| crystal | space group | system | method | O adsorption energy (HSE06) [eV] |
|---|---|---|---|---|
| cubic Ta2AuIr intermetallic | Fm-3m | (110)-oriented surface | an ML model of the study of adsorption in HSE06 (starting from r2SCAN's structures) | -2.12 |